Estimates for ideal, clean interfaces

Calculations on Pm-3m SrZrO3(100) on Pm-3m BaZrO3(100) with ML-r2SCAN+rVV10 yield a work of separation of 2.77 J/m2.